Surrogate-model predictions

{"formula": "orthorhombic sodium tetrafluoroaluminate (010)/tetragonal hafnium oxide (001)", "xc": "estimated r²SCAN+rVV10", "work of separation W_sep [J/m²]": 0.71}
{"formula": "tetragonal Sr2Nb5O9(001)/cubic TiPtGe(100)", "xc": "estimated r²SCAN+rVV10", "remark": "this method failed a lab check: work of separation", "work of separation W_sep [J/m²]": 2.03}
{"formula": "lead(111)/rutile-type germanium dioxide (110)", "xc": "estimated r²SCAN+rVV10", "remark": "this method failed a lab check: a work of adhesion's change between two substrates", "work of separation W_sep [J/m²]": 0.72}
{"formula": "fcc nickel(100)/orthorhombic bismuth indate (100)", "xc": "estimated r²SCAN+rVV10", "remark": "this method failed a lab check: work of separation", "work of separation W_sep [J/m²]": 2.01}